Compound & Space group & Theory & Reflectance (633 nm) [%] \\
\hline
LaMgTa$_{2}$ & No. 225 & ML-r²SCAN & 60.1 \\
Sc4Rh2Pt3 & C2/m & ML-r²SCAN & 53.3 \\
ScZr$_{2}$O$_{3}$ & No. 189 & ML-r²SCAN & 44.7 \\
Sc2IrPtLa4 & Amm2 & ML-r²SCAN & 56.9 \\
Ba$_{14}$HgBi$_{7}$O$_{8}$ & No. 36 & ML-r²SCAN & 25.0 \\
Mn$_{2}$BiS$_{3}$ & No. 71 & ML-r2SCAN+rVV10 & 43.5 \\
In8Bi3 & C2/m & ML-r2SCAN+rVV10 & 79.9 \\
Ta$_{6}$PtGa & No. 200 & ML-r²SCAN & 64.5 \\
TiCu$_{2}$Al$_{3}$ & No. 65 & ML-r²SCAN & 51.3 \\
LaBi$_{2}$Sn$_{2}$ & No. 139 & ML-r²SCAN & 64.6 \\
Ba2Pt3CuBi4 & P-4m2 & ML-r2SCAN+rVV10 & 46.1 \\
Nb$_{2}$SbTe$_{9}$Ru$_{5}$Pb$_{3}$C$_{2}$ & No. 127 & ML-r²SCAN & 50.7 \\
Mg$_{15}$InGa$_{5}$Cu$_{8}$ & No. 12 & ML-r²SCAN & 77.7 \\
LaPd$_{9}$Ga$_{2}$ & No. 141 & ML-r²SCAN & 57.8 \\
BaSrCa$_{8}$BRh & No. 123 & ML-r²SCAN & 60.2 \\
RuMn$_{6}$Bi$_{2}$ & No. 189 & ML-r2SCAN+rVV10 & 51.8 \\
RhPt$_{6}$Ga & No. 69 & ML-r²SCAN & 71.8 \\
Ca$_{2}$RuCu$_{3}$W$_{4}$ & No. 115 & ML-r²SCAN & 54.7 \\
Ca$_{6}$RhAu$_{5}$ & No. 71 & ML-r²SCAN & 66.6 \\
SrFe$_{4}$Rh$_{8}$ & No. 139 & ML-r²SCAN & 65.3 \\
Ti$_{4}$VAu$_{3}$ & No. 174 & ML-r²SCAN & 55.5 \\
Ti8In4CCo3 & P-3m1 & ML-r²SCAN & 51.2 \\
CeW3Mo4 & Pmmm & ML-r²SCAN & 61.4 \\
Ba4Y2Mg6Zn9 & R-3m & ML-r²SCAN & 59.2 \\
ScTiPt & Pnma & ML-r²SCAN & 49.8 \\
Ti$_{6}$NiSb$_{6}$ & No. 189 & ML-r²SCAN & 47.3 \\
Mg$_{2}$CrO$_{2}$ & No. 164 & ML-r2SCAN+U & 32.0 \\
CoNi$_{9}$In$_{2}$ & No. 123 & ML-r²SCAN & 69.3 \\
Ta6SnBIr5Rh3 & P-43m & ML-r²SCAN & 50.0 \\
Sc$_{2}$Rh$_{4}$AuF$_{3}$ & No. 115 & ML-r²SCAN & 50.9 \\
Al$_{8}$GaFe$_{18}$Ag$_{5}$ & No. 119 & ML-r²SCAN & 57.0 \\
Sc$_{2}$NbSb$_{3}$ & No. 139 & ML-r2SCAN+rVV10 & 44.2 \\